Li3GaHg3As8 (P-1, #2), Li diffusion via vacancies, ion charge: 3, path: the easiest by ML-HSE06 on a learned potential's paths → migration barrier 0.78 eV
non-crystalline 54.2SiO2–20.5La2O3–25.3WO3 (mol%) by ML-r²SCAN+rVV10 (remark: a learned potential made the glass) → formation energy -3.06 eV/atom
amorphous Lu36Ti36Nb28 oxide by ML-r²SCAN with HSE06's shift (remark: a learned potential made the glass; this method failed a lab check) → predicted Tauc gap 4.29 eV
TlIn3O6(010) surface (C2, #5) by ML-r²SCAN+rVV10 → surface energy 1.39 J/m²
Ag0.5K0.5NbO3–PbZrO3 heterointerface on a (001) KTaO3 substrate by an ML model of a dielectric-dependent hybrid + SOC (remark: this method failed a lab check) → hole barrier from the first layer into the second -0.47 eV
KLi6NpO6 (R-3m, #166) by ML-r2SCAN → hole mass 20.6 m_e
Cd0.125Mg0.875Se/AlAs0.8125P0.1875 on GaAs(001) by ML-HSE06 + SOC (remark: this method failed a lab check) → hole barrier from the first layer into the second -1.10 eV
Ta2AlC(0001)/polar orthorhombic ZrO2(110) stack, lattice match 3 by ML-r²SCAN+rVV10 (remark: this method failed a lab check) → work of separation 2.34 J/m²
AlIn7Ga24Sb32 (Pbam, #55), Sb vacancy (V_{Sb}) by ML-HSE06 (remark: further charges may be stable) → transition level above valence band (0/-1) 0.27 eV
Ga0.9375In0.0625N–Al0.9375In0.0625N heterointerface on a (0001) GaN substrate by ML-HSE06 + SOC (remark: this method failed a lab check) → hole barrier from the first layer into the second 0.60 eV
Zr3Ba/a-HfO2 gate stack by ML-r2SCAN (remark: a learned potential made the glass; this method failed a lab check) → effective work function 3.25 eV
IrPtZnGa (R-3m, #166) by ML-r2SCAN → plasma frequency 5.65 eV
Hg3Cd11 (Immm, #71), neutral Cd vacancy (V_{Cd}), in the cadmium-rich limit by ML-r2SCAN → defect formation energy 0.11 eV
VSi2 on ZnSe(110) by ML-r2SCAN → interface energy 1.69 J/m²
amorphous SiO2/HfO2 gate stack with 75% As–25% La oxide dipole layer by ML-r2SCAN (remark: a learned potential made the glass; this method failed a lab check; the HfO2 is largely crystalline) → threshold shift -0.480 V
GaCrSe2 (R-3m, #166) by ML-r2SCAN → shear modulus 30.9 GPa